MgBi₂O₄ (C2)
functional: ML-r2SCAN shifted to the HSE06 gap
long-wavelength limit of the optical refractive index n_∞: 2.21

Cs₄W₃Ge₄O₁₇ (C2/m)
functional: ML-r2SCAN shifted to the HSE06 gap
long-wavelength limit of the optical refractive index n_∞: 1.90

La2NiIrO6 (P21/c)
functional: ML-r2SCAN shifted to the HSE06 gap
long-wavelength limit of the optical refractive index n_∞: 2.54

Na₂HgBr₂F₂ (I4/mmm)
functional: ML-r2SCAN+rVV10 shifted to the HSE06 gap
long-wavelength limit of the optical refractive index n_∞: 1.79